Estimates, from a fitted model

-- ML-estimated bulk modulus K of Fe2 Yb1 is 160 GPa